Within ML-r2SCAN+rVV10 with HSE06 band edges, cubic ScPt3(100) on a cubic zinc aluminate (100) substrate (remark: this method failed a lab check) is found to have an electron barrier of 2.54 eV.

Within ML-r2SCAN+rVV10, Sn-terminated calcium stannate (010) with an antimony(0001) overlayer (remark: this method failed a lab check) is found to have a work of separation of 0.57 J/m².

Within ML-r2SCAN+rVV10, P3121 GaPO4(10-12) on I4/mmm Ca2ZnN2(001) (remark: this method failed a lab check) is found to have a work of separation of 2.02 J/m².

PdGa/4H-SiC(000-1) was studied in ML-r2SCAN with HSE06 band edges (remark: this method failed a lab check), where its electron barrier equals 1.76 eV.